These calculated values have been blurred a little, so none is exact.

[approximate r2SCAN] The maximum E_saddle among steps that move the dopant for Ta-vacancy-assisted migration of Ta-site Mg in rock-salt TaC (Fm-3m, no. 225) (remark: The lowest form has the vacancy as far from the guest as the definition allows, so they may repel, and be kept together only by the definition) is 2.56 eV.
According to approximate r2SCAN with HSE06 band edges, the p-type barrier height for PtTe on Si(110) (remark: this method failed its lab check) equals 0.28 eV.
The predicted n-type barrier height for Cr deposited on β-Ga2O3(-201) (remark: this method failed its lab check), using approximate r2SCAN with HSE06 band edges, is -0.24 eV.
Method: approximate r2SCAN; property: energy barrier for three-dimensional migration; structure: interstitial Cu diffusion in Si (net charge 0, unpaired electrons: 1) (remark: At the lowest form or the saddle a carrier is only weakly bound, and spreads over much of the supercell); value: about 0.03 eV.
We consider the (Vac_O + Ta_Sn) complex in rutile SnO2 (P4_2/mnm, no. 136), for which the approximate HSE06 pair binding energy (Ta_Sn (q = +1) + Vac_O (q = +2) ⇌ (Ta_Sn-Vac_O) (q = +3), isolated defects minus complex) is about -0.4 eV.
As for F on O's site next to interstitial H in rutile GeO2 (P42/mnm), the pair binding energy (neutral defects, isolated defects minus complex) with approximate HSE06 comes out at about -0.21 eV.
In approximate r2SCAN, the unrelaxed W_ad associated with a crystalline TiAlC2 gate on a-ZrO2, interfacial oxygen 4.5 nm⁻² (remark: a learned potential made the glass) is 4.20 J m⁻².
Approximate r2SCAN | Ta-vacancy-assisted migration of Ta-site Ge in rock-salt TaC (Fm-3m, no. 225) (remark: The lowest form has the vacancy as far from the guest as the definition allows, so they may repel, and be kept together only by the definition) | energy barrier for three-dimensional migration | about 4.48 eV
With approximate r2SCAN, the interfacial segregation energy (Ge bulk reference) for tin occupying Ge or Si lattice sites at the interface of germanium on (110)-oriented silicon (0.8×10¹⁴ per cm²) is 0.04 eV.
The value we adopt for the approximate r2SCAN with HSE06 band edges n-type barrier height of Zr2Pd deposited on AlGaAs2(001) (remark: this method failed its lab check) is 0.74 eV.
System: a rhombohedral NaYS2(10-14)/tetragonal LaCuOS(001) heterostructure; functional: approximate r2SCAN+rVV10 with HSE06 band edges; E_c(NaYS2) - E_c(LaCuOS): -0.85 eV.
If you need the pair binding energy (F_O (q = -1) + N_O (q = -1) ⇌ (F_O-N_O) (q = -2), isolated defects minus complex) for the (N_O + F_O) complex in theta-Al2O3, approximate PBE0 gives about 0.5 eV.
Approximate r2SCAN puts the [0 0 1] migration barrier for Ni migration by the interstitial mechanism in GeO2 (P42/mnm, rutile, charge +2, unpaired electrons: 2) (remark: By the program's test, r2SCAN's top is a crossing of two electronic states, and not a smooth saddle) at 0.7 eV.
The value we adopt for the approximate r2SCAN interfacial segregation energy (Si bulk reference) of Pb in place of Ge or Si at the interface of Si0.5Ge0.5 on Si(001) (0.84×10¹⁴ per cm²) (remark: the alloy is an ordered stand-in) is -0.1 eV.
